According to ML-DFT-r2SCAN, Dy2Sc2VZn3C2 [I4mm] has a daylight transmittance of a 10 nm film of 25.1 %.
At the ML-DFT-r2SCAN level, trigonal Sc2Rh3Sn [#164] shows a daylight transmittance of a 10 nm film of 36.3 %.